Surrogate-model predictions

V(110) on a MgWO4(010) (wolframite structure) substrate
functional: ML-r2SCAN+rVV10
remark: this method failed a lab check: a work of adhesion's change between two substrates
work of separation: 2.44 J/m²

I4/mmm In(101)/Pm-3m Ni3Si(110)
functional: ML-r2SCAN+rVV10
work of separation: 3.26 J/m²

F-43m BeTe(110)/C2/m Sb2AsS2(20-1)
functional: ML-r2SCAN+rVV10
work of separation: 0.27 J/m²

Fm-3m Co2FeAl(110)/P31c Si3N4(10-10)
functional: ML-r2SCAN+rVV10
remark: this method failed a lab check: work of separation
work of separation: 1.99 J/m²

Cd(0001) on a ZrO2(−111) (baddeleyite structure) substrate
functional: ML-r2SCAN+rVV10
remark: this method failed a lab check: a work of adhesion's change between two substrates
work of separation: 0.55 J/m²

Pnnm Pd2B(110)/P-421m BaS3(101)
functional: ML-r2SCAN+rVV10
remark: this method failed a lab check: work of separation
work of separation: 1.06 J/m²

Pm-3m LaPb3(100)/Cmce KO(110)
functional: ML-r2SCAN+rVV10
remark: this method failed a lab check: work of separation
work of separation: 0.92 J/m²

R3m BaTiO3(11-20)/P43212 Cu2S(101)
functional: ML-r2SCAN+rVV10
work of separation: 0.66 J/m²

Pm-3n W(110)/Pnma LaYO3(001)
functional: ML-r2SCAN+rVV10
remark: this method failed a lab check: work of separation
work of separation: 2.37 J/m²

Pnnm Pd2B(110)/P42/mnm MoO2(100)
functional: ML-r2SCAN+rVV10
work of separation: 1.09 J/m²

Cu(001) on a HfGeO4(112) (scheelite structure) substrate
functional: ML-r2SCAN+rVV10
remark: this method failed a lab check: a work of adhesion's change between two substrates
work of separation: 1.73 J/m²

P6/mmm HfB2(11-20)/Cmcm CrB(010)
functional: ML-r2SCAN+rVV10
work of separation: 5.09 J/m²

P63mc InN(11-20) on Cmc21 BaZnF4(010)
functional: ML-r2SCAN+rVV10
work of separation: 0.55 J/m²

P63/mmc Ti2InN(0001)/Pm-3m ScPt3(111)
functional: ML-r2SCAN+rVV10
work of separation: 4.96 J/m²

P42/ncm AuI(001) on Fm-3m CaSe(100)
functional: ML-r2SCAN+rVV10
work of separation: 0.26 J/m²

P63mc MgTe(10-10)/P63/mmc SrAgP(10-12)
functional: ML-r2SCAN+rVV10
work of separation: 0.84 J/m²

P63/mmc Nb4AlC3(0001)/P63/mmc Ti3Al(0001)
functional: ML-r2SCAN+rVV10
work of separation: 4.47 J/m²

C2/m CoGe(100)/P-3m1 PtSe2(0001)
functional: ML-r2SCAN+rVV10
work of separation: 1 J/m²

Cmce Ga(100) on P6/mmm HfB2(10-11)
functional: ML-r2SCAN+rVV10
work of separation: 2.45 J/m²

C2/c Pd5B2(100)/Im-3m W(110)
functional: ML-r2SCAN+rVV10
work of separation: 4.5 J/m²

Fm-3m Au(100)/R-3m TlBiS2(0001)
functional: ML-r2SCAN+rVV10
remark: this method failed a lab check: work of separation
work of separation: 0.72 J/m²

Pmmn Ag3Sn(001)/Pm-3m HfRu(110)
functional: ML-r2SCAN+rVV10
work of separation: 2.86 J/m²

Pnma HfSi(110)/F-43m TaRuSb(110)
functional: ML-r2SCAN+rVV10
remark: this method failed a lab check: work of separation
work of separation: 2.78 J/m²

Pm-3m SrTiO3(100)/Fm-3m BaTe(100)
functional: ML-r2SCAN+rVV10
work of separation: 0.67 J/m²